Estimated by a model fitted to DFT

Q: What does estimated r²SCAN+rVV10 give for BaAg<sub>5</sub>(0001) on top of TiGe<sub>2</sub>(010)?
A: The ideal work of separation is 1.76 J/m2.

Task: estimate the estimated r²SCAN+rVV10 result for MgAg(110) on top of ThSe(100).
Answer: ideal work of separation 1.06 J/m2

Q: What does estimated r²SCAN+rVV10 give for Cmcm CaAg(111) on Fm-3m LiH(100) (remark: this method failed a lab check: work of separation)?
A: The ideal work of separation is 0.43 J/m2.

Q: What does estimated r²SCAN+rVV10 give for AlB2-type YSi<sub>2</sub>(11-20) on top of WN(10-12)?
A: The ideal work of separation is 3.17 J/m2.

Q: What does estimated r²SCAN+rVV10 give for Pm-3m YMg(111) on I4/mcm TiSb2(112)?
A: The ideal work of separation is 2.61 J/m2.

Q: What does estimated r²SCAN+rVV10 give for NiSi(001) on top of Pd<sub>7</sub>Se<sub>2</sub>(001)?
A: The ideal work of separation is 3.38 J/m2.

Q: What does estimated r²SCAN+rVV10 give for FePt(101) on top of NaInSe<sub>2</sub>(11-20) (remark: this method failed a lab check: work of separation)?
A: The ideal work of separation is 1.41 J/m2.

Q: What does estimated r²SCAN+rVV10 give for NaInSe<sub>2</sub>(11-20) on top of BiF<sub>3</sub>(100)?
A: The ideal work of separation is 0.82 J/m2.

Q: What does estimated r²SCAN+rVV10 give for Hf<sub>5</sub>Si<sub>3</sub>(10-10) on top of IrO<sub>2</sub>(100)?
A: The ideal work of separation is 5.91 J/m2.

Task: estimate the estimated r²SCAN+rVV10 result for Pt(111) on top of Mo<sub>3</sub>Ge(111).
Answer: ideal work of separation 4.97 J/m2

Task: estimate the estimated r²SCAN+rVV10 result for P-3m1 La2O2Se(0001) on Fm-3m MgO(100).
Answer: ideal work of separation 0.64 J/m2

Task: estimate the estimated r²SCAN+rVV10 result for MoSe<sub>2</sub>(0001) on top of BaF<sub>2</sub>(110).
Answer: ideal work of separation 0.26 J/m2

Task: estimate the estimated r²SCAN+rVV10 result for Fm-3m Pt(111) on Fm-3m ScSe(100).
Answer: ideal work of separation 3.18 J/m2

Q: What does estimated r²SCAN+rVV10 give for P63/mmc Ti2GaC(10-10) on F-43m ScAuSn(110) (remark: this method failed a lab check: work of separation)?
A: The ideal work of separation is 1.82 J/m2.

Task: estimate the estimated r²SCAN+rVV10 result for Ta<sub>2</sub>AlC(0001) on top of SrGa<sub>2</sub>Te<sub>4</sub>(010) (remark: this method failed a lab check: work of separation).
Answer: ideal work of separation 1.45 J/m2

Task: estimate the estimated r²SCAN+rVV10 result for Ta<sub>2</sub>C(01-11) on top of Al(100).
Answer: ideal work of separation 3.11 J/m2

Q: What does estimated r²SCAN+rVV10 give for Im-3m Ra(110) on Pnnm Zr2Se(100)?
A: The ideal work of separation is 1.03 J/m2.

Q: What does estimated r²SCAN+rVV10 give for YCu<sub>5</sub>(10-10) on top of ThN(100)?
A: The ideal work of separation is 2.31 J/m2.

Q: What does estimated r²SCAN+rVV10 give for Fm-3m SrF2(110) on R-3m KHoS2(10-14)?
A: The ideal work of separation is 0.82 J/m2.

Q: What does estimated r²SCAN+rVV10 give for ZrSi(010) on top of trigonal La<sub>2</sub>O<sub>3</sub>(0001) (remark: this method failed a lab check: work of separation)?
A: The ideal work of separation is 1.2 J/m2.

Q: What does estimated r²SCAN+rVV10 give for thallium hexachloroplatinate (110) (Fm3̄m) with a niobium phosphide (001) (I4₁md) overlayer (remark: this method failed a lab check: work of separation)?
A: The ideal work of separation is 2.32 J/m2.

Task: estimate the estimated r²SCAN+rVV10 result for Hf<sub>3</sub>Al<sub>3</sub>C<sub>5</sub>(0001) on top of LaCu<sub>2</sub>(10-11).
Answer: ideal work of separation 2.61 J/m2

Task: estimate the estimated r²SCAN+rVV10 result for R-3m Y2C(0001) on R-3m Sb2Te3(0001) (remark: this method failed a lab check: work of separation).
Answer: ideal work of separation 1.98 J/m2

Task: estimate the estimated r²SCAN+rVV10 result for F-43m CdS(100) on Pm-3m CsPbCl3(100).
Answer: ideal work of separation 0.73 J/m2